Approximate values from a learned model for possibly hypothetical materials.

We ran ML-DFT-HSE06 on amorphous La59Se35Ti6 oxynitride with 23% N (remark: a learned potential made the glass) and found that its predicted E_gap (incl. tail states) is 3.6 eV.

When germanium-antimony-tellurium-selenium glass (23 at.% Ge, 17 at.% Sb, 11 at.% Te and 49 at.% Se) is calculated with ML-r2SCAN+D3 (remark: a learned potential made the glass), the predicted band gap (tail states excluded) is 1.5 eV.

We ran ML-DFT-r2SCAN on Si19.9Y15.7Ta2.7O45.1N16.7 glass (remark: a learned potential made the glass) and found that its predicted E_gap (incl. tail states) is 3.3 eV.

When bismuth-germanium-silicon-tellurium glass (18 at.% Bi, 28 at.% Ge, 12 at.% Si and 42 at.% Te) is calculated with ML-r2SCAN+D3 (remark: a learned potential made the glass), the predicted band gap (tail states excluded) is 1.1 eV.

We ran ML-DFT-HSE06 on Mg-Si-Al-O glass (cation ratio Mg:Si:Al = 43:42:15) (remark: a learned potential made the glass) and found that its predicted E_gap (incl. tail states) is 5.3 eV.

We ran ML-r2SCAN+D3 on antimony-tellurium-selenium glass (17 at.% Sb, 64 at.% Te and 19 at.% Se) (remark: a learned potential made the glass) and found that its predicted band gap (tail states excluded) is 0.9 eV.

We ran ML-DFT-r2SCAN on Si23.4Al16.3O38.6N21.7 glass (remark: a learned potential made the glass) and found that its predicted E_gap (incl. tail states) is 3.6 eV.

We ran ML-r2SCAN+D3 on germanium-arsenic-antimony-tellurium-selenium glass (6 at.% Ge, 22 at.% As, 5 at.% Sb, 10 at.% Te and 57 at.% Se) (remark: a learned potential made the glass) and found that its predicted band gap (tail states excluded) is 1.5 eV.

When germanium-sulfur glass (14 at.% Ge and 86 at.% S) is calculated with ML-r2SCAN+D3 (remark: a learned potential made the glass), the predicted band gap (tail states excluded) is 2.5 eV.

We ran ML-DFT-HSE06 on amorphous Sb25S12Te63 (remark: a learned potential made the glass) and found that its predicted band gap (tail states excluded) is 1.2 eV.

When Si-Al-Mg-O glass (cation ratio Si:Al:Mg = 63:20:17) is calculated with ML-DFT-r2SCAN (remark: a learned potential made the glass), the predicted E_gap (incl. tail states) is 4.5 eV.

When La-Si-Ti-O glass (cation ratio La:Si:Ti = 61:33:6) is calculated with ML-DFT-HSE06 (remark: a learned potential made the glass), the predicted E_gap (incl. tail states) is 5.2 eV.